# Approximate values from a learned model for real and hypothetical materials

When SrIrAl$_2$ (R3m) is calculated with ML-r2SCAN, the shear modulus is 37 GPa.
When the (02$\bar{2}$1) facet of CuP$_3$ (R3m) is calculated with ML-r2SCAN, the surface energy is 0.6 J/m2.
We ran ML-HSE06 on the (100) facet of GeTe (I4$_1$32) (from the bulk band edges) and found that its ionization potential is 4.7 eV.
We ran ML-r2SCAN+rVV10 on Rb6MgTe4 (P63mc) and found that its estimated band gap is 2.1 eV.
When the (210) surface of GeO2 (Pm-3m) is calculated with ML-r2SCAN+rVV10, the surface energy is 1.0 J/m2.
When the (21$\bar{3}$0) facet of AgCl (P6$_3$mc) is calculated with ML-r2SCAN, the surface energy is 0.2 J/m2.
When a F$\bar{4}$3m AlP(100)/P4/mbm RbAlF$_4$(001) heterostructure is calculated with ML-r2SCAN+rVV10 with HSE06 band edges, the valence offset (film less substrate) is 2.3 eV.
We ran ML-r2SCANh on BeCdSi$_2$As$_4$ (I$\bar{4}$) and found that its electronic permittivity is 10.
We ran ML-r2SCAN on La$_4$SiO$_8$ (Pnma) and found that its hole mass is 4 m_e.
When the (312) facet of RhNb$_6$In (Pm$\bar{3}$) is calculated with ML-r2SCAN, the surface energy is 2.4 J/m2.
We ran ML-r2SCAN+rVV10 on Ga2MoO6 (P-421m) and found that its formation energy is -2.1 eV/atom.
When Pr$_2$HfTaSb$_4$ (Pm) is calculated with ML-PBEsol, the bulk modulus is 86 GPa.
When La$_3$P (P4$_2$/n) is calculated with ML-r2SCAN, the bulk modulus is 44 GPa.
We ran ML-r2SCAN on a neutral missing selenium atom (v$_{\mathrm{Se}}$) in Hf$_3$SiSe (Cmcm) (Se-rich) and found that its formation energy is 3.9 eV.
We ran ML-r2SCAN+rVV10 on Pm$\bar{3}$m TbHg(100) grown on C2/c Li$_3$TaO$_4$(001) (remark: this method failed a lab check) and found that its work of separation is 1.7 J/m².
When SrUTiPdSe$_6$ (Cmm2) is calculated with ML-r2SCAN, the formation energy is -1.4 eV/atom.